Surrogate-model predictions

We ran ML-estimated r2SCAN+rVV10 on LiPb(11$\bar{2}$0) (R$\bar{3}$m)/FeRh(110) (Pm$\bar{3}$m) and found that its work of separation per unit area is 2.08 J m⁻².
When Cu(111) (Fm$\bar{3}$m)/IrF$_3$(01$\bar{1}$2) (R$\bar{3}$c) is calculated with ML-estimated r2SCAN+rVV10 (remark: this method failed a lab check: work of separation), the work of separation per unit area is 1.56 J m⁻².
We ran ML-estimated r2SCAN+rVV10 on ZnSe(111)A (F$\bar{4}$3m)/BaCl$_2$(001) (Pnma) and found that its work of separation per unit area is 0.37 J m⁻².
When Tl(10$\bar{1}$1) (P6$_3$/mmc)/Rb$_2$Te(111) (Fm$\bar{3}$m) is calculated with ML-estimated r2SCAN+rVV10 (remark: this method failed a lab check: work of separation), the work of separation per unit area is 0.35 J m⁻².
When Fm-3m Ca(110) on Pbca ZnAs(010) is calculated with ML-estimated r2SCAN+rVV10 (remark: this method failed a lab check: work of separation), the work of separation per unit area is 2.45 J m⁻².
We ran ML-estimated r2SCAN+rVV10 on TiSe$_2$(0001) (P$\bar{3}$m1)/BaHCl(001) (P4/nmm) (remark: this method failed a lab check: work of separation) and found that its work of separation per unit area is 0.29 J m⁻².
When Pm-3m ThRh3(110) on P-62m Pt2Ge(10-11) is calculated with ML-estimated r2SCAN+rVV10, the work of separation per unit area is 3.79 J m⁻².
We ran ML-estimated r2SCAN+rVV10 on Zr$_5$Al$_3$C(0001) (P6$_3$/mcm)/CdBr$_2$(0001) (P6$_3$mc) (remark: this method failed a lab check: work of separation) and found that its work of separation per unit area is 1.02 J m⁻².